# Neural-network predictions for real and hypothetical materials

- WFe5 (space group Cmmm): ML-r2SCAN meta-GGA ρλ figure of merit along the worst transport axis 14.3 ×10⁻¹⁶ Ω m²
- Ba₅Se₄Te (space group Immm, No. 71): ML-HSE06 hybrid DFT predicted energy gap including spin-orbit interaction 2.36 eV